Machine-learning estimates, not calculations

With estimated r2SCAN+rVV10, we obtain for ErMg(110) covered by Pd<sub>3</sub>Sn(100) a work of separation of 3.9 J/m².
With estimated r2SCAN+rVV10, we obtain for CrSBr(001) covered by InP(110) a work of separation of 0.19 J/m².
Calculations on BiTaO<sub>4</sub>(010) covered by FeCo(110) with estimated r2SCAN+rVV10 (remark: this method failed a lab check: work of separation) yield a work of separation of 0.6 J/m².
With estimated r2SCAN+rVV10, we obtain for Si<sub>2</sub>N<sub>2</sub>O(010) covered by cubic GaN(110) a work of separation of 1.74 J/m².
With estimated r2SCAN+rVV10, we obtain for Fe<sub>3</sub>O<sub>4</sub>(100) covered by LaGa<sub>2</sub>(10-12) a work of separation of 1.72 J/m².
Calculations on P63/mmc Re(0001) on P-4m2 AlInP2(001) [zincblende (100)] with estimated r2SCAN+rVV10 (remark: this method failed a lab check: work of separation) yield a work of separation of 2.54 J/m².
Calculations on BAs(110) covered by Ni<sub>2</sub>Si(101) with estimated r2SCAN+rVV10 (remark: this method failed a lab check: work of separation) yield a work of separation of 2.11 J/m².
Calculations on Pt<sub>3</sub>Sn(111)/SnO2-ended cubic perovskite-type BaSnO<sub>3</sub>(001) with estimated r2SCAN+rVV10 (remark: this method failed a lab check: a work of adhesion's change between two substrates) yield a work of separation of 1.6 J/m².
With estimated r2SCAN+rVV10, we obtain for rhombohedral Ga<sub>2</sub>O<sub>3</sub>(0001) covered by Ru(0001) (remark: this method failed a lab check: work of separation) a work of separation of 1.58 J/m².
Calculations on FeBO<sub>3</sub>(10-14) covered by cubic GaN(100) with estimated r2SCAN+rVV10 yield a work of separation of 2.67 J/m².
With estimated r2SCAN+rVV10, we obtain for BAs(110) covered by CrB<sub>4</sub>(001) (remark: this method failed a lab check: work of separation) a work of separation of 2.95 J/m².
Calculations on Pm-3m ScRh3(111) on Fd-3m ScNi2(111) with estimated r2SCAN+rVV10 yield a work of separation of 4.27 J/m².
Calculations on AlInP<sub>2</sub>(001) [zincblende (100)] covered by Ba<sub>2</sub>CaWO<sub>6</sub>(001) with estimated r2SCAN+rVV10 yield a work of separation of 1.35 J/m².
Calculations on FeAl<sub>6</sub>(111) covered by PdGa(100) with estimated r2SCAN+rVV10 yield a work of separation of 2.66 J/m².
Calculations on Fddd TiGe2(010) on P42/mnm CrO2(101) with estimated r2SCAN+rVV10 yield a work of separation of 2.49 J/m².
Calculations on rhombohedral BaTiO<sub>3</sub>(11-20) covered by Cu<sub>2</sub>GeSe<sub>3</sub>(010) with estimated r2SCAN+rVV10 yield a work of separation of 1.08 J/m².